Rough figures, taken from calculations and perturbed at random

formula, symmetry, system, theory, result
rutile SnO2, P42/mnm, Ga on Sn's site, approximate HSE06, 0/-1 thermodynamic level below the CBM 2.32 eV
m-HfO2, -, niobium on the hafnium site next to a Sn_Hf substitution, approximate HSE06, transition level below conduction band (+1/0) 1.51 eV